## Nd7Ag8Te7F17 (space group P21, no. 4)
ML-r²SCAN results
mean electron mass: 0.9 electron masses

## Ba3AuI5 (barium gold iodide) (space group Pnma, no. 62)
ML-r²SCAN+rVV10, quasi-harmonic to first order results
mean linear thermal expansion at 300 K by r2SCAN: 23 10⁻⁶/K